Q: What does ML-r2SCAN meta-GGA give for Ta3Lu on amorphous HfSiO4 with 7 O/nm² between them (remark: a learned potential made the glass; this method failed a lab check)?
A: The effective workfunction Φ_eff is 3.81 eV.

Q: What does ML-HSE06+SOC give for the interface of Al0.4375In0.5625As with In0.5625Al0.1875Ga0.25As, strained to InAs (001) (remark: this method failed a lab check)?
A: The Ev(In0.5625Al0.4375As) - Ev(In0.5625Al0.1875Ga0.25As) is -0.13 eV.